Surrogate-model predictions for materials that may not exist (not calculations)

ordered Cs0.5Rb0.5FeF4 (#12)
functional: ML-r2SCAN+U+rVV10
m_h: 12.0 m_0

InZn2SeF5 (#31)
functional: ML-r2SCAN+rVV10, averaged at 300 K
mean hole effective mass m_h*: 2.08 m_0

B7H4N2O2 (#19)
functional: ML-r2SCAN+rVV10
m_h: 6.1 m_0

Ag2Se2O7 (#2)
functional: ML-r2SCAN
m_h: 5.9 m_0

ZnTaCa4NO6 (#2)
functional: ML-r2SCAN
m_h: 2.63 m_0

YbLuVAgO6 (P21)
functional: ML-r2SCAN
m_h: 6.6 m_0

C18H28N4O2S2Si (#2)
functional: ML-r2SCAN+rVV10
m_h: 11.3 m_0

NiHg2Cl2F2 (#12)
functional: ML-r2SCAN+U+rVV10
m_h: 1.52 m_0